Surrogate-model predictions

## GaN, +2 state of diffusing S interstitials, wurtzite
ML-HSE06 results
migration barrier: 1.47 eV

## La2O3 in P-3m1, mobile interstitial Ni with charge +1, hexagonal
surrogate r2SCAN results
kinetic barrier to long-range diffusion: 0.67 eV

## 4H-SiC, F_Si-V_Si complex
ML-predicted HSE06 results
remark: shallow levels aren't counted
+2/+1 thermodynamic level (from VBM): 0.65 eV

## monoclinic ZrO2 in P21/c, Ca replacing a Zr atom paired with Sn at a Zr site
ML-estimated HSE06 results
fixed-charge binding energy for Ca_Zr(-2) + Sn_Zr(0) → Ca_Zr–Sn_Zr(-2): 0.16 eV

## corundum (Al2O3), S substituting for O adjacent to Ga on the Al sublattice
ML-HSE06 results
energy released by the reaction Ga_Al(-2) + S_O(0) → Ga_Al–S_O(-2): 0.79 eV

## beta-Si3N4, Be_Si-Ca_Si pair
surrogate HSE06 results
reaction energy gain for Be_Si(-1) + Ca_Si(-1) → Be_Si–Ca_Si(-2): 0.82 eV

## monoclinic HfO2, S atom at an interstitial site in the 0 charge state
ML-predicted r2SCAN results
energy barrier for diffusion (excluding formation): 1.7 eV

## β-Ga2O3 in C2/m, As substituting for O next to Be in place of one Ga atom
surrogate HSE06 results
binding energy of the -1 complex: 0.45 eV

## orthorhombic YF3, +3 state of diffusing La interstitials
ML-r2SCAN results
hopping barrier for long-range diffusion: 2.01 eV

## silicon, Ni on Si's site next to interstitial Cl
ML-estimated HSE06 results
complex binding energy with E_F at the valence band's top: 0.76 eV

## bixbyite In2O3, Mn on the In sublattice next to substitutional Ge on the In site
estimated HSE06 results
Fermi-level-dependent binding energy at the host's own trapped hole's level: -0.49 eV

## w-AlN, Ni on Al's site next to S on N's site
ML-HSE06 results
remark: shallow levels aren't counted
transition level above valence band (0/-1): 4.24 eV

## zinc-blende GaAs, Si_Ga substitution next to a nickel atom at an interstitial site
surrogate HSE06 results
binding energy (Fermi level at the valence band's top): -0.2 eV

## ZnO (zinc oxide), vanadium interstitial migration, 5+ charge state
ML-predicted r2SCAN results
migration barrier: 1.58 eV

## α-quartz SiO2, B_Si substitutional defect immediately neighbouring Lu occupying one Si site
estimated HSE06 results
binding energy of the 0 complex: 1.71 eV

## diamond (carbon), aluminum on a lattice site complexed with vanadium on a lattice site
surrogate HSE06 hybrid DFT results
binding energy Eb for neutral defects (energy cost of separating the pair): 2.65 eV

## Hf0.5Zr0.5O2 in hafnia's polar orthorhombic form, with Hf and Zr in alternate (001) planes, Hf at a site normally held by Zr directly beside the La-on-Zr substitution
ML-estimated HSE06 results
remark: shallow levels aren't counted
E(-2/-3) − E_VBM: 5.47 eV